These calculated values have been blurred a little, so none is exact

According to approximate HSE06, a missing Al atom in alpha-Al2O3 in No. 167 (remark: v_Al(+3) can rearrange into a lower defect; the host may rearrange around v_Al(+3); v_Al(+2) can rearrange into a lower defect; the host may rearrange around v_Al(+2); v_Al can rearrange into a lower defect) has a transition level ε(+3/+2) measured from the VBM of 0.09 eV.